Surrogate-model predictions for real and hypothetical materials

[ML-G0W0 with spin-orbit coupling] LaSeS (Pnma): estimated band gap E_g = 0.9 eV
[ML-DFT-r2SCAN] glassy Si₀.₈La₀.₀₈Ti₀.₀₈Mg₀.₀₄Ox (remark: a learned potential made the glass): energy of formation (E_form) = -3.0 eV/atom
[ML-DFT-r2SCAN] BeBiO2Br (Cmcm): formation energy = -1.8 eV/atom
[an ML model of a dielectric-dependent hybrid+SOC] KNbO₃–LaAlO₃ heterointerface grown on NdScO₃(001) (remark: this method failed a lab check): conduction band offset (LaAlO₃ relative to KNbO₃) = 2.3 eV
[ML-DFT-r2SCAN] Cu₂ZnSiSe₂S₂ (C2) (remark: without LO-TO splitting): highest phonon wavenumber at q = 0 (without LO–TO splitting) = 477 1/cm
[ML-r2SCAN+rVV10] SrCeP₂ (R3̄m): formation energy = -1.5 eV/atom
[ML-DFT-r2SCAN] Ag₃Sn/BeTe (001) interface: interface energy E_int = 0.6 J m⁻²
[ML-r2SCAN+rVV10] glassy SiBH (atomic ratio Si:B:H = 22:54:24, 1.875 g/cc) (remark: a learned potential made the glass): modulus of elasticity in tension = 103 GPa
[ML-DFT-r2SCAN] Ba2In2Sn5 (P4/mmm): formation energy = -0.4 eV/atom
[ML-r2SCAN with HSE06 band edges] YP5 (P21/m), O on P's site (remark: further charges may be stable): ε(0/+) − E_v = 0.6 eV
[ML-DFT-r2SCAN] EuYSi₂O₇ (C2): hole eff. mass = 6 m₀
[ML-r2SCAN+rVV10] BaCuPF (P4/nmm): estimated band gap E_g = 0.0 eV
[ML-DFT-HSE06] ZnInAsTe (Pmn2₁): estimated band gap E_g = 1.2 eV
[ML-DFT-HSE06] Cu₂Co₂MnO₆ (C2/m): estimated band gap E_g = 2.3 eV
[ML-r2SCAN+rVV10 with HSE06 band edges] Lu₂O₃ (110) covered by Ga₂Se₃ (010): valence band offset (Ga₂Se₃ relative to Lu₂O₃) = 2.1 eV
[ML-DFT-r2SCAN] Cu₂WTe₂Se₂ (Fmm2) (remark: without LO-TO splitting): highest phonon wavenumber at q = 0 (without LO–TO splitting) = 286 1/cm
[ML-HSE06+SOC] Hg0.25Mg0.75Se/In0.6875Ga0.3125P0.5Sb0.5 on InAs(001) (remark: this method failed a lab check): conduction band offset (In₀.₆₈₇₅Ga₀.₃₁₂₅P₀.₅Sb₀.₅ relative to Hg₀.₂₅Mg₀.₇₅Se) = -0.1 eV
[ML-r2SCAN+rVV10 with HSE06 band edges] Ni (001)–SrF₂ (111) (fluorite structure) interface: E_c − E_F at the interface = 3.3 eV
[ML-r2SCAN+rVV10] amorphous Si51Cu23Ca18C8 oxide (remark: a learned potential made the glass): formation energy relative to the pure elements = -2.7 eV/atom
[ML-DFT-r2SCAN] Sr2RhAg2 (C2/m), (20-1) surface: surface formation energy = 0.5 J m⁻²
[ML-r2SCAN with HSE06's shift] amorphous Hf68Si24Al8 oxide (remark: a learned potential made the glass; this method failed a lab check): estimated optical band gap E_g from the Tauc plot = 5.7 eV
[ML-r2SCAN+rVV10] glassy SiHfOx (Si:Hf = 95:5) (remark: a learned potential made the glass): density ρ = 2.5 g/cc
[ML-DFT-r2SCAN] La3Pu2Sc4Ge18 (Cmmm): estimated band gap E_g = 0.0 eV
[ML-DFT-r2SCAN] Y₂Hf₄Al₁₅Pd₁₂ (P6₃/mmc): Drude plasma energy ħΩ_p = 2.8 eV
[ML-DFT-r2SCAN] Mn₂CGa (P6₃/mmc), neutral carbon vacancy, C-rich regime: E_form = 0.8 eV
[ML-DFT-r2SCAN] YPt2Sn2 (P4/nmm): formation energy = -0.8 eV/atom
[ML-HSE06+D3] WMoSe4 (Pm), neutral Se vacancy, Se-rich: E_form = 3.0 eV
[ML-r2SCAN with HSE06 band edges] RhAs/AlSb (110) interface (remark: this method failed a lab check): E_c − E_F at the interface = 1.0 eV
[ML-r2SCAN+rVV10 with HSE06 band edges] 1L-SnO/Hf (0001) (remark: this method failed a lab check): E_c − E_F at the interface = 1.6 eV
[ML-r2SCAN+rVV10] Ir(111) on NbN(001) (rock salt structure) (remark: this method failed a lab check): work of interfacial separation per unit area = 3.6 J m⁻²
[ML-r2SCAN with HSE06 band edges] zinc silicon phosphide (I4̄2d), sulfur-on-phosphorus substitution (remark: further charges may be stable): ε(−/0) − E_v = 2.0 eV
[ML-r2SCAN, quasi-harmonic to first order] titanium monosilicide (Pnma): mean linear thermal expansion coefficient at 300 K from r2SCAN = 8 10⁻⁶/K